Estimates for ideal, clean interfaces

Formula & Functional & Remark & Work of separation W$_{sep}$ [J/m2] \\
\hline
hexagonal SrCuAs (10$\bar{1}$0)/monoclinic As$_2$Se$_3$ (010) stack & ML-estimated r²SCAN+rVV10 & - & 0.65 \\
cubic ScB$_{12}$ (110)/L12 VRh$_3$ (110) stack & ML-estimated r²SCAN+rVV10 & - & 5.29 \\
α-W (111)/rhombohedral Sr$_2$NI (0001) stack & ML-estimated r²SCAN+rVV10 & this method failed a lab check: work of separation & 0.6 \\
cubic Ni$_3$Ge (111)/hexagonal CrSb (0001) stack & ML-estimated r²SCAN+rVV10 & - & 2.74 \\
orthorhombic V$_2$C (110)/cubic BaF$_2$ (110) stack & ML-estimated r²SCAN+rVV10 & this method failed a lab check: work of separation & 1.28 \\
rhombohedral Bi$_2$Te$_2$S (0001)/cubic CuCl (111)A stack & ML-estimated r²SCAN+rVV10 & - & 0.25 \\
fcc Rh (111)/monoclinic ZnSiO$_3$ (100) stack & ML-estimated r²SCAN+rVV10 & this method failed a lab check: work of separation & 1.37 \\
rhombohedral TlSbTe$_2$ (0001)/cubic PbTe (111) stack & ML-estimated r²SCAN+rVV10 & - & 0.73 \\
hexagonal WN (10$\bar{1}$0)/trigonal ZrTe$_2$ (0001) stack & ML-estimated r²SCAN+rVV10 & - & 0.43 \\
tetragonal CuAl$_2$ (110)/orthorhombic OsP$_2$ (101) stack & ML-estimated r²SCAN+rVV10 & this method failed a lab check: work of separation & 2.82 \\
C2/m AlNbO4(001) on I-42d CuGaS2(101) & ML-estimated r²SCAN+rVV10 & - & 0.37 \\
I-43d Cu15Si4(100) on I4/mcm Hf2Si(001) & ML-estimated r²SCAN+rVV10 & - & 4.22 \\
Fd-3m Ge(100) on P42/ncm AuBr(001) & ML-estimated r²SCAN+rVV10 & - & 0.32 \\
bcc Mo (100)/hexagonal PrBr$_3$ (11$\bar{2}$0) stack & ML-estimated r²SCAN+rVV10 & this method failed a lab check: work of separation & 0.89 \\
hexagonal Mg (10$\bar{1}$1)/orthorhombic SiS$_2$ (110) stack & ML-estimated r²SCAN+rVV10 & this method failed a lab check: work of separation & 0.2 \\
Co (0001) coating on BaO-terminated BaSnO$_3$ (001) & ML-estimated r²SCAN+rVV10 & this method failed a lab check: a work of adhesion's change between two substrates & 0.83 \\
TiN(001) on PdCoO2(01−12) (delafossite structure) & ML-estimated r²SCAN+rVV10 & this method has passed no lab check, and failed one on pairs that react & 1.81 \\
orthorhombic Y$_4$C$_5$ (110)/orthorhombic Nb$_3$B$_4$ (001) stack & ML-estimated r²SCAN+rVV10 & - & 2.87 \\
rhombohedral PtTe (0001)/scheelite-type SrZnF$_4$ (112) stack & ML-estimated r²SCAN+rVV10 & this method failed a lab check: work of separation & 0.31 \\
orthorhombic Pd$_3$B (010)/cubic LaZn (110) stack & ML-estimated r²SCAN+rVV10 & - & 3.11 \\
ferroelectric orthorhombic HfO$_2$ (110)/orthorhombic Sr$_3$GeO (100) stack & ML-estimated r²SCAN+rVV10 & - & 1.54 \\
I4/mmm ZrH2(112) on Fm-3m Co2MnSi(110) & ML-estimated r²SCAN+rVV10 & - & 2.8 \\
orthorhombic Pd$_7$Se$_4$ (010)/TiO$_2$ (101) (P4$_2$/mnm) stack & ML-estimated r²SCAN+rVV10 & this method failed a lab check: work of separation & 0.8 \\
Pm-3m TiRe(110) on Pm-3m PdCu3(110) & ML-estimated r²SCAN+rVV10 & - & 4.34 \\
trigonal AlPO$_4$ (0001)/tetragonal Ca$_3$BN$_3$ (110) stack & ML-estimated r²SCAN+rVV10 & - & 2.28 \\
Ni (001) coating on MoO$_2$ ($\bar{1}$01) & ML-estimated r²SCAN+rVV10 & this method has passed no lab check, and failed one on pairs that react & 2.15 \\
tetragonal BAsO$_4$ (100)/hexagonal CdSe (10$\bar{1}$0) stack & ML-estimated r²SCAN+rVV10 & - & 0.49 \\
orthorhombic MgB$_4$ (001)/PbFCl-type NdOCl (001) stack & ML-estimated r²SCAN+rVV10 & - & 0.46 \\
Cr(110) on MoSi-ended Mo3Si(001) (A15 structure) & ML-estimated r²SCAN+rVV10 & this method has passed no lab check, and failed one on pairs that react & 4.57 \\
Fd-3m HfW2(100) on Pm-3m PrMg(100) & ML-estimated r²SCAN+rVV10 & - & 3.54 \\
half-Heusler TmNiSb (100)/orthorhombic RbO (001) stack & ML-estimated r²SCAN+rVV10 & - & 0.46 \\
R-3m PdCoO2(01-15) on P42/mnm RuO2(101) & ML-estimated r²SCAN+rVV10 & - & 1.83 \\